Estimated by a model fitted to DFT

Task: estimate the surrogate HSE06 result for Au on C's site next to interstitial C in 4H-SiC in P63mc.
Answer: binding energy (positive if they attract) (Fermi level at the valence band's top) 1.35 eV

Task: estimate the ML-HSE06 result for the Co–Ba complex (Co_i–Ba_Hf) in monoclinic HfO2 in No. 14.
Answer: binding energy (positive if they attract) (Ba_Hf(-2) + Co_i(+1) → Ba_Hf–Co_i(-1)) 0.84 eV